Predictions of a model fitted to DFT for possibly hypothetical materials (not calculations):

| compound | space group | theory | energy of the lowest plasmon mode [eV] |
|---|---|---|---|
| Zn5P4In4 | I4/m, no. 87 | ML-r2SCAN | 14.1 |
| Ti4Ir2Y3 | C2/m, no. 12 | ML-r2SCAN | 13.5 |
| BaFe5ZnP2 | P4/mmm, no. 123 | ML-r2SCAN | 14.1 |
| LaIn2Al | P4/mmm, no. 123 | ML-r2SCAN | 12.3 |
| MgSrCu3 | Cmcm, no. 63 | ML-r2SCAN | 9.1 |
| SrYNi2 | Pmn21 | ML-r2SCAN | 9.0 |
| NaRh6Sb4 | Aea2 | ML-r2SCAN | 17.6 |
| BaSr6In13Pd3Au6 | P6_3/mmc, no. 194 | ML-r2SCAN | 10.7 |
| ZrPd11Sb | C2/m | ML-r2SCAN | 13.0 |
| BaCo5Ge7P2 | C2/m, no. 12 | ML-r2SCAN | 17.2 |
| La2IrAu | Amm2, no. 38 | ML-r2SCAN | 11.6 |
| HfGe2 | Cmcm | ML-r2SCAN | 18.5 |
| Sr3Zn9Ca2 | Immm, no. 71 | ML-r2SCAN | 10.8 |
| Ti4CuSC2 | P-6m2, no. 187 | ML-r2SCAN | 17.0 |
| Sc2Ni21Ge6 | Fm-3m | ML-r2SCAN | 17.4 |
| SrZr4Se8 | R-3m, no. 166 | ML-r2SCAN+rVV10 | 0.6 |